ML estimates (not simulated directly)

Formula	Symmetry	System	Functional	Remark	Charge-state transition level (0/1-) referenced to the VBM [eV]
Dy3CuGeSe7	P6_3	N dopant on a Se site	ML-DD-RSH-CAM	further charges may be stable; 4f levels left out	0.62